amorphous Si59Mg41 oxynitride with 30% N
functional: ML-r2SCAN
remark: a learned potential made the glass
formation energy per atom: -2.3 eV per atom

GeTe3 bilayer
functional: ML-r²SCAN+rVV10
remark: this method failed a lab check
work of separation: 0.38 J/m²